Tm5Ir3 (space group P-3m1, trigonal) was studied in ML-HSE (remark: 4f levels left out), where its predicted band gap equals 0.00 eV. LiAg4F5 (space group P3m1, trigonal) was studied in ML-HSE, where its predicted band gap equals 1.37 eV. Tl3AlSi2Te6 (space group P-31c) was studied in ML-HSE, where its predicted band gap equals 1.13 eV. HgSnIn4C16N16 (space group P-3m1, trigonal) was studied in ML-HSE06+D3, where its predicted band gap equals 2.68 eV. ScGa2AsH24O9 (space group P2/c) was studied in ML-HSE, where its predicted band gap equals 5.82 eV. Within ML-HSE, K3In3RhAu3O11 (space group C2/c) is found to have a predicted band gap of 2.37 eV. Ga5As3S3 (space group Cm, monoclinic) was studied in ML-DD-r2SCANH with spin-orbit coupling, where its predicted band gap equals 2.09 eV. RbTmS2 (space group R-3m) was studied in ML-HSE (remark: 4f levels left out), where its predicted band gap equals 3.26 eV. Within ML-HSEsol, Cs4AgP2Cl12 (space group P4/mmm, tetragonal) is found to have a predicted band gap of 0.16 eV. Within ML-HSE, RbTbZnTe3 (space group P-3, trigonal) (remark: 4f levels left out) is found to have a predicted band gap of 2.12 eV. (NO)(SO2)(SbF4) (space group P-1, triclinic) was studied in ML-HSE, where its predicted band gap equals 4.07 eV. Zn3Fe2SiS8 (space group Aem2, orthorhombic) was studied in ML-HSE, where its predicted band gap equals 2.18 eV. Within ML-HSE, Y4Cu2Pb2Se7S2 (space group Cmcm) is found to have a predicted band gap of 2.01 eV. Tl2InBr5 (space group I4mm, tetragonal) was studied in ML-HSE, where its predicted band gap equals 3.54 eV. ordered Cs1.5K1.5NbS4 (space group P21/c, monoclinic) was studied in ML-HSE, where its predicted band gap equals 3.29 eV. Within ML-HSE06+D3, Ge2TeO (space group R-3m, rhombohedral) is found to have a predicted band gap of 0.11 eV. Within ML-HSE, C10H18P2As (space group C2/c) is found to have a predicted band gap of 3.54 eV. Within ML-HSE, Rb2Zn6O7 (space group Pnnm, orthorhombic) is found to have a predicted band gap of 2.70 eV. Within ML-HSE, H2N4Cl2O3 (space group P42/mnm, tetragonal) is found to have a predicted band gap of 4.51 eV. V3CoNi12Te32 (space group Cm, monoclinic) was studied in ML-HSE, where its predicted band gap equals 0.00 eV. Within ML-HSE, Mn3FeCl8 (space group C2/m, monoclinic) is found to have a predicted band gap of 3.79 eV. Within ML-HSE, Tb2TeO2 (space group Pnma) (remark: 4f levels left out) is found to have a predicted band gap of 1.96 eV. Mn2NbAs3O12 (space group Pm, monoclinic) was studied in ML-HSE, where its predicted band gap equals 2.45 eV. Within ML-HSE, Na3Pr(BO3)2 (space group P21/c, monoclinic) (remark: 4f levels left out) is found to have a predicted band gap of 5.42 eV. Within ML-HSE, Co2CrPuO8 (space group I-4m2) is found to have a predicted band gap of 1.51 eV. Within ML-HSE, CdAlSbTe (space group R3m, rhombohedral) is found to have a predicted band gap of 1.78 eV. monoclinic YbNbO4 was studied in ML-HSE, where its predicted band gap equals 4.55 eV. Within ML-HSE, Bi12SiZr11O48 (space group Cmmm) is found to have a predicted band gap of 0.28 eV. Pt4SiRh3 (space group P4/mmm) was studied in ML-HSE, where its predicted band gap equals 0.00 eV. KLuYSbO6 (space group Cm, monoclinic) was studied in ML-HSE, where its predicted band gap equals 4.82 eV. As7H14ClNPo2Ge (space group P-1, triclinic) was studied in ML-HSE, where its predicted band gap equals 1.34 eV. Ca3SeS2 (space group Immm) was studied in ML-HSE, where its predicted band gap equals 3.17 eV.